# Properties predicted by machine learning

| Formula | Space group | Case | Functional | Remark | Result |
|---|---|---|---|---|---|
| Ag₂Ba₃RhSr₃ | P3̄m1 | - | ML-r2SCAN | - | bulk modulus B0 18.3 GPa |
| DyHgKSn | P2₁/m | (100) surface | ML-r2SCAN+rVV10 | - | work function 2.10 eV |
| nickel subsulfide (011̄2)/strontium titanate (100) | - | - | ML-r2SCAN+rVV10 with HSE06 band edges | this method failed a lab check | n-type SBH 0.59 eV |
| amorphous Ge-Si-Ba-Al-O (cation ratio Ge:Si:Ba:Al = 81:7:6:6) | - | - | ML-r2SCAN+rVV10 | a learned potential made the glass | formation energy per atom -1.96 eV per atom |